| Formula | Functional | Remark | Result |
|---|---|---|---|
| amorphous Al85Nb15 oxide | ML-r2SCAN+rVV10 | a learned potential made the glass | density 3.58 g/cm³ |
| cubic CeO2(110) with an orthorhombic CaZrO3(100) overlayer | ML-r2SCAN+rVV10 with HSE06 band edges | - | valence offset (film less substrate) -0.23 eV |